Estimated by a model fitted to DFT

surrogate r2SCAN+rVV10 predicts that a TaSi2(10-10) [P6_422]/LaScO3(001) [Pnma] stack (remark: this method failed a lab check: work of separation) has a W_sep of 2.08 J m⁻².
surrogate r2SCAN+rVV10 predicts that a MoC(11-20) [P-6m2]/Ta(100) [Im-3m] stack has a W_sep of 4.89 J m⁻².
surrogate r2SCAN+rVV10 gives a Cu(110) [Fm-3m]/TiS2(0001) [P-3m1] stack (remark: this method failed a lab check: work of separation) a W_sep of 1.65 J m⁻².
surrogate r2SCAN+rVV10 gives R-3c Ni3C(10-14) on Fm-3m Co(110) a W_sep of 3.95 J m⁻².
surrogate r2SCAN+rVV10 gives P63/mcm Sc5Ge3(0001) on P4/nmm LaOF(101) (remark: this method failed a lab check: work of separation) a W_sep of 1.28 J m⁻².
surrogate r2SCAN+rVV10 gives a Ni2In3(01-11) [P-3m1]/PrHg(110) [Pm-3m] stack a W_sep of 1.91 J m⁻².
surrogate r2SCAN+rVV10 predicts that a TiAl(001) [P4/mmm]/ZrRu(100) [Pm-3m] stack has a W_sep of 5.31 J m⁻².
surrogate r2SCAN+rVV10 predicts that an YB6(110) [Pm-3m]/NbTe4(100) [P4/mcc] stack has a W_sep of 1.01 J m⁻².